* Rh3Al on top of a-SiO2: ML-DFT-r2SCAN (remark: a learned potential made the glass; this method failed a lab check) Φm,eff 4.55 eV
* BiGa on amorphous HfO2: ML-DFT-r2SCAN (remark: a learned potential made the glass; this method failed a lab check) Φm,eff 4.09 eV
* largely disordered strontium on top of a-Al2O3: ML-DFT-r2SCAN (remark: a learned potential made the glass; this method failed a lab check) Φm,eff 3.17 eV
* crystalline ZnRu on top of a-HfO2, with 2 interfacial O atoms per nm²: ML-DFT-r2SCAN (remark: a learned potential made the glass; this method failed a lab check) Φm,eff 4.81 eV
* crystalline Zr3ScC4 on top of a-HfO2: ML-DFT-r2SCAN (remark: a learned potential made the glass; this method failed a lab check) Φm,eff 3.49 eV
* Hf3Lu on top of a-HfSiO4: ML-DFT-r2SCAN (remark: a learned potential made the glass; this method failed a lab check) Φm,eff 3.78 eV
* Hf3Ti on amorphous ZrO2: ML-DFT-r2SCAN (remark: a learned potential made the glass; this method failed a lab check) Φm,eff 3.71 eV
* crystalline Ba3IrN4 on top of a-ZrO2: ML-DFT-r2SCAN (remark: a learned potential made the glass; this method failed a lab check) Φm,eff 3.68 eV
* LaTl on top of a-HfO2, with 4.5 interfacial O atoms per nm²: ML-DFT-r2SCAN (remark: a learned potential made the glass; this method failed a lab check) Φm,eff 3.52 eV
* crystalline Ag3Ta on amorphous ZrO2: ML-DFT-r2SCAN (remark: a learned potential made the glass; this method failed a lab check) Φm,eff 3.85 eV
* crystalline Nb3Ti on top of a-Al2O3, with 7 interfacial O atoms per nm²: ML-DFT-r2SCAN (remark: a learned potential made the glass; this method failed a lab check) Φm,eff 4.10 eV
* Au3Ta on top of a-SiO2: ML-DFT-r2SCAN (remark: a learned potential made the glass; this method failed a lab check) Φm,eff 4.48 eV
* Co3Sc on amorphous HfO2: ML-DFT-r2SCAN (remark: a learned potential made the glass; this method failed a lab check) Φm,eff 3.66 eV
* Mg3Fe on amorphous HfO2 with 2 O/nm² between them: ML-DFT-r2SCAN (remark: a learned potential made the glass; this method failed a lab check) Φm,eff 3.34 eV
* Mo3Sr on top of a-Al2O3: ML-DFT-r2SCAN (remark: a learned potential made the glass; this method failed a lab check) Φm,eff 3.30 eV
* La3W on top of a-HfO2: ML-DFT-r2SCAN (remark: a learned potential made the glass; this method failed a lab check) Φm,eff 3.28 eV